Neural-network predictions for known or invented materials.

We ran ML-DFT (r2SCAN) on NiPt (P4/mmm) and found that its direction-averaged coefficient of linear thermal expansion (CLTE) at room temperature is 11.8 10⁻⁶/K. We ran ML-r2SCAN with hybrid band edges on Si0.6Hf0.4O1.22N0.52 in contact with 1L molybdenum disulfide (remark: a learned potential made the glass; this method failed a lab check) and found that its electron tunneling barrier is 2.15 eV. We ran ML-r2SCAN+rVV10 on a (010)-oriented surface of RbZnScTe3 (Cmcm) and found that its surface energy γ is 0.31 J/m2. When alumina with a Zr3Sc metal gate is calculated with ML-DFT (r2SCAN) (remark: a learned potential made the glass; this method failed a lab check), the eWF is 3.59 eV. When TlHgRuCl6 (C2) is calculated with ML-r2SCAN+rVV10, the conduction-band effective mass is 11.0 m_e. We ran ML-r2SCAN+U on CuCoNbO6 (P31c) and found that its formation enthalpy is -1.54 eV/atom. We ran ML-DFT (PBEsol) on MnZnPdGe (P-3m1) and found that its bulk resistivity at room temperature is 32.6 μΩ-cm. We ran ML-DFT (r2SCAN) on PdPtAgZn (P4mm) and found that its formation enthalpy is -0.36 eV/atom. When a (010)-oriented surface of ZnCdGaAsN4 (Pc) is calculated with ML-DFT (r2SCAN), the surface energy γ is 1.30 J/m2. When the (01-12) surface of CaZr(SO4)3 (R3c) is calculated with ML-DFT (r2SCAN), the ionization potential (IP) is 8.15 eV. We ran ML-DFT (r2SCAN) on ScSbO4 (P2_12_12) and found that its formation enthalpy is -2.55 eV/atom. When orthorhombic RuB2 is calculated with ML-DFT (r2SCAN), the bulk resistivity at room temperature is 27.4 μΩ-cm. We ran ML-DFT (r2SCAN) on Zr5Al2Sn (I4/mcm) and found that its intraband plasma frequency is 2.29 eV. When a (130)-oriented surface of Sc3TeSn2 (Immm) is calculated with ML-DFT (r2SCAN), the surface energy γ is 0.64 J/m2. When C10H9ClN4OS (P-1) is calculated with ML-r2SCAN+U and HSE06, the ε_∞ is 3.07. We ran ML-hybrid DFT (HSE06) on a (010)-oriented surface of Sn2SiS4 (Pnma) (from the bulk band edges) and found that its ionization potential (IP) is 5.71 eV.